Estimates for ideal, clean interfaces

Compound, Theory, Work of separation per unit area [J/m^2]
cubic SrMg(110)/L10 NbIr(110) interface, estimated r2SCAN+rVV10, 2.41
orthorhombic SrSn(010)/cubic HoTl(111) interface, estimated r2SCAN+rVV10, 1.23